Estimated by a model fitted to DFT

Formula	Method	Remark	Work of separation [J/m²]
FeP2 (010) [Pnnm] grown on BaCu2Se2 (001) [Pnma]	ML-estimated r2SCAN+rVV10	-	1.4
Pa-3 PdAs2(100) on Cmcm YGe3(010)	ML-estimated r2SCAN+rVV10	-	2.3
FePt (101) [P4/mmm] grown on Ca (110) [Fm-3m]	ML-estimated r2SCAN+rVV10	-	2.6
P63/mmc NbSe2(0001) on P63mc CdSe(10-10)	ML-estimated r2SCAN+rVV10	this method failed a lab check: work of separation	0.3
SnS (100) [Pnma] grown on Sr2NBr (10-14) [R-3m]	ML-estimated r2SCAN+rVV10	-	0.8
Nb3Au (111) [Pm-3n] grown on Nb3Pt (100) [Pm-3n]	ML-estimated r2SCAN+rVV10	-	4.4
Cmcm NbB(010) on Cmcm SnSe(010)	ML-estimated r2SCAN+rVV10	this method failed a lab check: work of separation	2.4
ThN (111) [Fm-3m] grown on Al6Ge5 (10-11) [R-3c]	ML-estimated r2SCAN+rVV10	this method failed a lab check: work of separation	2.9
WC (10-10) [P-6m2] grown on Cu2ZnSiTe4 (110) [I-42m]	ML-estimated r2SCAN+rVV10	this method failed a lab check: work of separation	1.2
CuAu (101) [P4/mmm] grown on Si3Ge (210) [P-4m2] [diamond structure (310)]	ML-estimated r2SCAN+rVV10	this method failed a lab check: work of separation	2.3
WSi2 (001) [I4/mmm] grown on CdSe (10-10) [P63mc]	ML-estimated r2SCAN+rVV10	this method failed a lab check: work of separation	1
LuMg (110) [Pm-3m] grown on RbLuO2 (0001) [R-3m]	ML-estimated r2SCAN+rVV10	this method failed a lab check: work of separation	0.3
Cs (111) [Im-3m] grown on Bi2Se3 (0001) [R-3m]	ML-estimated r2SCAN+rVV10	this method failed a lab check: work of separation	0.7
IrF3 (0001) [R-3c] grown on GaF3 (0001) [R-3c]	ML-estimated r2SCAN+rVV10	-	2.9
Cu3Au (100) [Pm-3m] grown on Cu2HgGeS4 (001) [I-42m]	ML-estimated r2SCAN+rVV10	this method failed a lab check: work of separation	1.5
Si (111) [Fd-3m] grown on Na3P (10-10) [P63/mmc]	ML-estimated r2SCAN+rVV10	-	1.5